formula  space group  method  remark  result
Na₈Fe₄O₁₁  P1  ML-r²SCAN+U+rVV10  without LO-TO splitting  highest zone-center phonon 697 cm-1
In₀.₅Ga₀.₅As₀.₄₃₇₅P₀.₅₆₂₅/Ge heterostructure, coherently strained to (001)-oriented Al₀.₃₇₅Ga₀.₆₂₅As  -  ML-HSE06 + SOC  this method failed a lab check  electron barrier from the first layer into the second 0.03 eV